Surrogate-model predictions

ML-estimated HSE06 hybrid DFT run on zinc selenide ZnSe, Mn at the Zn position complexed with Ti at the Zn position finished: pair binding energy (Fermi level in the middle of the gap, energy released on pairing) = 0.29 eV
ML-HSE06 hybrid DFT run on zinc-blende InP (F-43m), Na on In's site next to a vacancy of In finished: pair binding energy (Na_In^0 + Vac_In^0 + h⁺ -> (Na_In–Vac_In)^+1, energy released on pairing) = 1.53 eV
ML-predicted HSE06 hybrid DFT run on rhombohedral LaAlO3, As at the La position complexed with Ca at the La position finished: pair binding energy (As_La^+2 + Ca_La^+1 -> (As_La–Ca_La)^+3, energy released on pairing) = 0.33 eV
estimated HSE06 hybrid DFT run on alpha-quartz SiO2, F interstitial defect complexed with a K interstitial defect finished: pair binding energy (F_i^-1 + K_i^-1 -> (F_i–K_i)^-2, energy released on pairing) = -0.13 eV